A fitted model's guesses for possibly hypothetical materials (not calculations).

formula & space group & method & RMS Fermi velocity [×10⁵ m/s] \\
\hline
hexagonal Mg4 Ru6 Ti1 & P$\bar{6}$m2, #187 & ML-r2SCAN & 3.80 \\
Ca3RuCu2 & Pnma & ML-r2SCAN & 2.96 \\